Output of a DFT surrogate for real and hypothetical materials.

1. Nb3Mo2C in Amm2: ML-PBEsol resistivity at 300 K 12 μΩ cm
2. SrCu7Se3O9 in Im-3: ML-PBEsol resistivity at 300 K 93 μΩ cm
3. Sc3B4N in R-3m, no. 166: ML-PBEsol resistivity at 300 K 13 μΩ cm
4. Sr3WTe5 in Pm, no. 6: ML-r2SCAN resistivity at 300 K 149 μΩ cm
5. Pt2NiSn in P4/mmm, no. 123: ML-PBEsol + spin-orbit coupling resistivity at 300 K 33 μΩ cm
6. Ca2La3Pd2 in C2/m, no. 12: ML-r2SCAN resistivity at 300 K 82 μΩ cm
7. In6IrPt in Pmmn, no. 59: ML-r2SCAN resistivity at 300 K 19 μΩ cm
8. Nb2CS2 in P4mm, no. 99: ML-PBEsol + spin-orbit coupling resistivity at 300 K 61 μΩ cm
9. In5Cd3S in P63/mcm: ML-r2SCAN resistivity at 300 K 43 μΩ cm
10. VRe3N2 in P-6m2, no. 187: ML-r2SCAN resistivity at 300 K 17 μΩ cm
11. VCu5Au6 in Immm, no. 71: ML-PBEsol resistivity at 300 K 23 μΩ cm
12. CuBe4Al in F-43m, no. 216: ML-PBEsol resistivity at 300 K 8 μΩ cm